Approximate values: calculated results with some random noise added.

For C on S's site next to Re on Mo's site in 2H-MoS2 (P63/mmc) (remark: the donor level of Re_Mo is probably too deep), the approximate HSE06 binding energy E_b (neutral pair from neutral constituents, positive = bound) is 0.92 eV.
In approximate HSE06, the binding energy E_b (neutral pair from neutral constituents, positive = bound) associated with interstitial H next to interstitial O in β-Si3N4 (P63/m) is about 2.72 eV.
In approximate r2SCAN (VASP, relaxed), the ΔSBH for electrons associated with Al in a void of the film (site 2, with 2 Ti and 8 Si as neighbours) at a contact of amorphous Ti0.50Si0.50 on Si, sample 8 is about -0.29 eV.
Here the grain boundary segregation energy per defect for the O-doped Mo Σ13(134) GB (interstitial site 1) is given by approximate r2SCAN (VASP, on a learned potential's structure, cutoff ev: 450, grain ang: 14, mesh ang: 32, relaxed ang: 10, semicore: True) as about -2.2 eV.
Note on substitutional P on Si site 1 (2 Ti, 1 Ge and 3 Si neighbors) in plane 1 of the amorphous Ti0.50(Si,Ge)0.50/Si0.5Ge0.5 interface (sample 4): ΔSBH for electrons with approximate HSE06 (Ansatz, unrelaxed, k points: 2) is about -0.16 eV.
In this work, the conduction band offset E_c(top layer) − E_c(bottom layer) for PtSeTe on PtSeS at the approximate r2SCAN+rVV10 with HSE06 band edges level is 0.51 eV.
The valence band offset E_v(bottom layer) − E_v(top layer) obtained with approximate r2SCAN+rVV10 with HSE06 band edges for the 2D heterostructure MoSeTe/W0.5Mo0.5S2 (remark: this method failed a lab check: barrier for holes) is -0.83 eV.
This section concerns a C substitutional on Al complexed with a Hf substitutional on Al in alpha-Al2O3 (remark: C_Al–Hf_Al(-2) has rearranged away from the named sites), whose metastable transition level ε(-1/-2) measured down from the CBM in approximate HSE06 is 2.33 eV.
Here the E_a for diffusion for vacancy-mediated Zr diffusion on the Cu sublattice in fcc Cu is given by approximate r²SCAN as 1.83 eV.
The approximate HSE06 + SOC ΔSBH for electrons for the S_Ge substitutional defect with 1 Ti, 1 Ge and 2 Si nearest neighbors at site 4 in plane 1 of Si0.5Ge0.5/a-Ti0.50(Si,Ge)0.50 interface sample 15 is about -0.4 eV.
We report the approximate HSE06 binding energy E_b (neutral pair from neutral constituents, positive = bound) for C on As's site next to Sn on In's site in CuAu-I ordered InGaAs2 (P-4m2, an ordered alloy) as about 0.69 eV.
The entry for vacancy-mediated Zr diffusion on the Ag sublattice in fcc Ag records the approximate r²SCAN max. E_TS over solute jumps as 0.0 eV.
[approximate HSE06 + SOC] The conduction band offset E_c(second layer) − E_c(first layer) for In0.5Ga0.5P/Si0.125Ge0.875 on GaAs(110) (remark: this method failed a lab check: barrier for electrons) is about -0.25 eV.
The transition level ε(-2/-4) measured down from the CBM for a Ge substitutional on Zr complexed with the Zr vacancy in monoclinic O2Zr (remark: the host may rearrange around Ge_Zr–v_Zr(-2); Ge_Zr–v_Zr(-4) may not be converged), according to approximate HSE06, is about 3.0 eV.
Within the approximate HSE06 approximation, the binding energy E_b (neutral pair from neutral constituents, positive = bound) for Si on Ga's site next to Sn on Ga's site in zinc-blende GaAs (F-43m) takes the value about 0.03 eV.
Within the approximate r2SCAN with HSE06 band edges approximation, the electron injection barrier for TiCu/diamond(111) (remark: this method failed its lab check) takes the value 3.61 eV.
For WRh3/β-Ga2O3(100) (remark: this method failed its lab check), we find the approximate r2SCAN with HSE06 band edges electron injection barrier to be about -0.12 eV.
